# ML estimates for materials that may not exist (not first-principles results)

## crystalline TcC on a ZrO2 substrate
ML-DFT-r2SCAN results
remark: a learned potential made the glass; this method failed a lab check
effective work function: 4.23 eV

## AuSi on amorphous HfSiO4
ML-DFT-r2SCAN results
remark: a learned potential made the glass; this method failed a lab check
effective work function: 4.40 eV

## crystalline Al3Ca on amorphous Al2O3 with 7 O/nm² between them
ML-DFT-r2SCAN results
remark: a learned potential made the glass; this method failed a lab check
effective work function: 3.20 eV

## Hf3Y on a ZrO2 substrate
ML-DFT-r2SCAN results
remark: a learned potential made the glass; this method failed a lab check
effective work function: 3.62 eV

## CoLa on a ZrO2 substrate
ML-DFT-r2SCAN results
remark: a learned potential made the glass; this method failed a lab check
effective work function: 3.55 eV

## ScMo on amorphous HfO2
ML-DFT-r2SCAN results
remark: a learned potential made the glass; this method failed a lab check
effective work function: 3.35 eV

## Si3Ga on amorphous ZrO2 with 7 O/nm² between them
ML-DFT-r2SCAN results
remark: a learned potential made the glass; this method failed a lab check
effective work function: 3.91 eV

## AlCr on a HfSiO4 substrate, with 4.5 O/nm² at the interface
ML-DFT-r2SCAN results
remark: a learned potential made the glass; this method failed a lab check
effective work function: 4.08 eV

## Tl3Fe on amorphous Al2O3
ML-DFT-r2SCAN results
remark: a learned potential made the glass; this method failed a lab check
effective work function: 3.83 eV

## Sb3Hf on a ZrO2 substrate, with 7 O/nm² at the interface
ML-DFT-r2SCAN results
remark: a learned potential made the glass; this method failed a lab check
effective work function: 4.37 eV

## largely disordered Zr3W on amorphous HfSiO4 with 7 O/nm² between them
ML-DFT-r2SCAN results
remark: a learned potential made the glass; this method failed a lab check
effective work function: 3.80 eV

## Tc3Ru on a ZrO2 substrate
ML-DFT-r2SCAN results
remark: a learned potential made the glass; this method failed a lab check
effective work function: 4.28 eV

## Cu3Ta on amorphous HfSiO4
ML-DFT-r2SCAN results
remark: a learned potential made the glass; this method failed a lab check
effective work function: 4.16 eV

## crystalline TaWC2 on a ZrO2 substrate, with 7 O/nm² at the interface
ML-DFT-r2SCAN results
remark: a learned potential made the glass; this method failed a lab check
effective work function: 4.15 eV

## Os3Ru on a ZrO2 substrate
ML-DFT-r2SCAN results
remark: a learned potential made the glass; this method failed a lab check
effective work function: 4.49 eV

## BaMn on amorphous Al2O3
ML-DFT-r2SCAN results
remark: a learned potential made the glass; this method failed a lab check
effective work function: 3.28 eV